Formula	Space group	Case	Theory	Result
As3CoC6N6	P-31m	-	ML-r²SCAN	elastic stiffness C13 14 GPa
Sr2OFCl	C2/m	-	ML-r2SCAN + SOC	valence-band spin-splitting energy 0.0 meV
yttrium(III) telluride (Y2Te3)	P1	at 300 kelvin	ML-r2SCAN+rVV10	lattice thermal conductivity at a crystallite size of 100 nm 1.3 W/m·K
Nb-Mo-Pd compound Nb3Mo2Pd	P4/mmm	-	ML-r²SCAN	DOS at the Fermi level 0.8 per eV per atom